Surrogate-model predictions

wurtzite BeO in P63mc, single Lu atom replacing Be and C substituting for O side by side | ML-estimated HSE06 | binding energy at E_F = the valence band's top: -1.12 eV
zinc-blende GaP, nearest-neighbor pair of interstitial Cr and Be substituting for Ga | ML-estimated HSE06 | binding energy with the Fermi level at mid-gap: 0.75 eV